{"compound": "Cd2P4SiSn", "space_group": "I-4", "system": "Si-site Fe", "method": "an ML model of the study of a defect (r²SCAN, against HSE06's band edges)", "remark": "further charges may be stable", "defect formation energy at mid-gap under the most favorable growth conditions [eV]": 1.61}
{"compound": "Cr2Rh3Pt3", "space_group": "Pmmm", "method": "ML-r2SCAN", "predicted energy gap [eV]": 0.00}